Output of a DFT surrogate for possibly hypothetical materials (not simulated directly)

Formula & Symmetry & Method & Vibrational contribution to the free energy at 100 K [meV atom⁻¹] \\
\hline
Cs2NaMnF6 & C2/m & ML-r2SCAN+U & 34.8 \\